{"formula": "Cr2 Ni1 V8", "sg": "No. 12", "xc": "ML-r2SCAN meta-GGA", "interband part of Im ε(ω) at a photon energy of 3 eV": 24.8}
{"formula": "Al2 Ce7 Ni4 Pt3", "sg": "No. 14", "xc": "ML-r2SCAN meta-GGA", "interband part of Im ε(ω) at a photon energy of 3 eV": 14.0}
{"formula": "Pd2 Pt1 Y4", "sg": "No. 166", "xc": "ML-r2SCAN meta-GGA", "interband part of Im ε(ω) at a photon energy of 3 eV": 5.73}
{"formula": "TaW6Pt2", "sg": "C2/m", "xc": "ML-r2SCAN meta-GGA", "interband part of Im ε(ω) at a photon energy of 3 eV": 21.7}
{"formula": "Mg3ZnInCu4Au5", "sg": "P6/mmm", "xc": "ML-r2SCAN meta-GGA", "interband part of Im ε(ω) at a photon energy of 3 eV": 7.42}
{"formula": "Al1 Pt5 Si2", "sg": "No. 139", "xc": "ML-r2SCAN meta-GGA", "interband part of Im ε(ω) at a photon energy of 3 eV": 16.5}
{"formula": "Ag1 Ba2 P1 Pd6", "sg": "No. 215", "xc": "ML-r2SCAN meta-GGA", "interband part of Im ε(ω) at a photon energy of 3 eV": 11.1}
{"formula": "Ag2 Cu15 Y2", "sg": "No. 166", "xc": "ML-r2SCAN meta-GGA", "interband part of Im ε(ω) at a photon energy of 3 eV": 9.4}
{"formula": "In3 La8 S1 Te4", "sg": "No. 166", "xc": "ML-r²SCAN+rVV10", "interband part of Im ε(ω) at a photon energy of 3 eV": 6.84}
{"formula": "Ca2 Hf4 Mg1 Rh4", "sg": "No. 63", "xc": "ML-r2SCAN meta-GGA", "interband part of Im ε(ω) at a photon energy of 3 eV": 11.5}
{"formula": "CaPtGa3", "sg": "Cmcm", "xc": "ML-r2SCAN meta-GGA", "interband part of Im ε(ω) at a photon energy of 3 eV": 12.5}
{"formula": "Al3 Cu1 Fe1 Hf3 Pd1", "sg": "No. 174", "xc": "ML-r2SCAN meta-GGA", "interband part of Im ε(ω) at a photon energy of 3 eV": 16.1}